ML estimates for real and hypothetical materials (not first-principles results)

Within ML-r²SCAN with HSE06 band edges, N_O in Ba2SeO5 in Fmm2, orthorhombic (optimal growth conditions for forming the defect) (remark: further charges may be stable) is found to have an energy of defect formation with the Fermi level at the gap centre of 4.01 eV.

IrAcI in P4/nmm, tetragonal was studied in ML-r2SCAN, where its predicted Eg equals 0.00 eV.

an orthorhombic Ni2Si(001)/B1 MgO(100) stack was studied in ML-r²SCAN+rVV10 with HSE06 band edges (remark: this method failed a lab check), where its n-type Schottky barrier height equals 3.16 eV.

RhLa3O7 in Cmcm, orthorhombic was studied in ML-r2SCAN, where its formation energy equals -2.79 eV atom⁻¹.